# Surrogate-model predictions for possibly hypothetical materials (not first-principles results)

We ran ML-r²SCAN+U on K3Mo2O8 (C2/m) and found that its conduction-band effective mass is 14.0 m0. We ran ML-r²SCAN+rVV10 on PdPb₂Br₆ (P2₁/c) and found that its conduction-band effective mass is 3.0 m0. We ran ML-r²SCAN on Hg₅Co₉Ra₁₂SO₃₈ (P2₁/c) and found that its conduction-band effective mass is 11.7 m0. When Sn₂B₁₀C₃O₁₁ (P2₁/c) is calculated with ML-r²SCAN, the conduction-band effective mass is 1.74 m0.